ML-r²SCAN gives Ni2B on a CdSe(0001) substrate a specific interface energy γi of 1.5 J m⁻².
ML-r²SCAN gives Nb3Au2 on an AlGaN2(000-1) substrate a specific interface energy γi of 0.9 J m⁻².
ML-r²SCAN predicts that ZrNi on Si(111), with segregated Zn has a specific interface energy γi of -0.3 J m⁻².
ML-r²SCAN gives MoPt2Si3 on an AlAs(001) substrate a specific interface energy γi of 0.8 J m⁻².